Estimates for ideal, clean interfaces

| formula | functional | remark | work of separation [J/m²] |
|---|---|---|---|
| Pm-3m PaIr3(110) on R-3c LaCuO3(01-12) | estimated r²SCAN+rVV10 | - | 4.88 |
| W (110)/WO3 (001) (monoclinic tungsten trioxide type) | estimated r²SCAN+rVV10 | this method failed a lab check: a work of adhesion's change between two substrates | 1.65 |